# Surrogate-model predictions for known or invented materials (not calculations)

Within ML-HSE06 + spin-orbit coupling, the Zn0.75Cd0.25S0.75Te0.25–GaAs heterointerface, (001) orientation, at the in-plane lattice constant of In0.25Ga0.75As (remark: this method failed a lab check) is found to have an electron barrier from the first layer into the second of -0.11 eV.

Si0.40625Ge0.59375/Si on Si0.78125Ge0.21875(001) was studied in ML-HSE06 + spin-orbit coupling (remark: this method failed a lab check), where its electron barrier from the first layer into the second equals -0.35 eV.

the In0.5Al0.5As0.9375Sb0.0625–AlAs heterointerface, (001) orientation, at the in-plane lattice constant of In0.625Ga0.375As was studied in ML-HSE06 + spin-orbit coupling (remark: this method failed a lab check), where its electron barrier from the first layer into the second equals 0.14 eV.

the AlGaSb (Al content 18.75%)–Al0.625Ga0.375As0.125Sb0.875 heterointerface, (001) orientation, at the in-plane lattice constant of GaSb was studied in ML-HSE06 + spin-orbit coupling (remark: this method failed a lab check), where its electron barrier from the first layer into the second equals 0.27 eV.

In0.75Al0.25As/AlAs0.5625P0.4375 on GaAs(001) was studied in ML-HSE06 + spin-orbit coupling (remark: this method failed a lab check), where its electron barrier from the first layer into the second equals 0.17 eV.

the AlGaN (Al content 12.5%)–ZnO heterointerface, (0001) orientation, at the in-plane lattice constant of AlN was studied in ML-HSE06 + spin-orbit coupling (remark: this method failed a lab check), where its electron barrier from the first layer into the second equals -0.60 eV.

Within ML-HSE06 + spin-orbit coupling, the HgMgTe (Hg content 50%)–CdMgTe (Cd content 87.5%) heterointerface, (001) orientation, at the in-plane lattice constant of CdTe (remark: this method failed a lab check) is found to have an electron barrier from the first layer into the second of 0.28 eV.

Within ML-HSE06 + spin-orbit coupling, the In0.25Al0.625Ga0.125As0.25P0.75–AlAs heterointerface, (001) orientation, at the in-plane lattice constant of In0.625Al0.375As (remark: this method failed a lab check) is found to have an electron barrier from the first layer into the second of 0.08 eV.

Within ML-HSE06 + spin-orbit coupling, the ZnSe–InGaAs (In content 81.25%) heterointerface, (001) orientation, at the in-plane lattice constant of Al0.5625Ga0.4375Sb (remark: this method failed a lab check) is found to have an electron barrier from the first layer into the second of -0.64 eV.

Within ML-HSE06 + spin-orbit coupling, the SiGe (Ge content 56.25%)–Al0.5Ga0.5As0.9375P0.0625 heterointerface, (001) orientation, at the in-plane lattice constant of Si (remark: this method failed a lab check) is found to have an electron barrier from the first layer into the second of 0.17 eV.

Within ML-HSE06 + spin-orbit coupling, the MgS–CdSTe (Te content 75%) heterointerface, (110) orientation, at the in-plane lattice constant of CdTe (remark: this method failed a lab check) is found to have an electron barrier from the first layer into the second of -0.50 eV.

the In0.25Ga0.75As0.6875Sb0.3125–InP heterointerface, (001) orientation, at the in-plane lattice constant of InP was studied in ML-HSE06 + spin-orbit coupling (remark: this method failed a lab check), where its electron barrier from the first layer into the second equals 0.10 eV.

Al0.75Ga0.25As0.5625Sb0.4375/GaP0.25Sb0.75 on GaSb(001) was studied in ML-HSE06 + spin-orbit coupling (remark: this method failed a lab check), where its electron barrier from the first layer into the second equals -0.32 eV.

Within ML-HSE06 + spin-orbit coupling, Al0.25Ga0.75As0.5625P0.1875Sb0.25/HgS0.3125Se0.625Te0.0625 on Si(110) (remark: this method failed a lab check) is found to have an electron barrier from the first layer into the second of -1.11 eV.

the CdMgS (Cd content 75%)–InAlAs (In content 43.75%) heterointerface, (001) orientation, at the in-plane lattice constant of InP was studied in ML-HSE06 + spin-orbit coupling (remark: this method failed a lab check), where its electron barrier from the first layer into the second equals 0.37 eV.

the In0.0625Ga0.9375As0.8125Sb0.1875–AlAsSb (Sb content 18.75%) heterointerface, (110) orientation, at the in-plane lattice constant of GaAs was studied in ML-HSE06 + spin-orbit coupling (remark: this method failed a lab check), where its electron barrier from the first layer into the second equals -0.05 eV.